# Approximate values from a learned model for materials that may not exist (not first-principles results)

When a TiSe2 contact to 1L MoS2 is calculated with ML-r²SCAN+rVV10, the unrelaxed work of separation W_sep is 0.28 J m-2.
When Cl6Cs2InTl (space group Fm-3m) is calculated with ML-hybrid DFT (HSE06), the predicted energy band gap is 3.32 eV.